Estimates, from a fitted model

# ML-estimated volume per atom [Å³]
H3 K2 O12 P4 [C2/m, no. 12]: 12.95
B2 Er2 Fe1 Rh5: 13.92
Sm1.92Tb0.08Be2SiO7: 11.08
Cs3Nb2GeSe11: 31.5
DyHg2IO4: 18.02
RbTa3VCl11: 23.6
Ce1 H4 N2 O7 Ru6: 9.93
Fe1 Na2 O8 P1 W1: 12.59
B1 Pd1 Ta1: 12.30
Mn4Fe2H22CO20: 8.69
Co1.6Cr0.4SeO3F2: 12.28
B3 Fe2 H7 O6 Si6: 13.08
I4 K1 O2 Re1: 32.7
Tb3Ga1.6Fe0.1S6.5O0.5 [P6_3, no. 173]: 20.8
NaFeSe2O7 [R-3m]: 13.50
Pb0.9Ba0.1TiO3: 12.89
Lu2 Ni1 Re6: 16.52
Ba1 Hf2 O6 Zn1: 12.97
Cs1 Fe1 Ge4 Na1 O10: 14.92
ErScO3: 12.17
F12 O1 Ti3 Tl2: 14.58
S1 Si1 [P6_3/mmc, no. 194]: 21.6
BaNaEuGe3S9: 24.2
W0.8Ga0.2 [R-3m, no. 166]: 15.47
As1 F4 K1: 16.99
CoLiSi: 12.88
Ag1 Er1 S2: 22.2
LiFe3As3O12: 11.99
Al1 Br4 H6 I2 N5: 19.47
As3 Nb1 O1 Rb6: 33.4
Ba3 Lu2 Mn5 O11: 14.00
H6PdC4S6: 15.10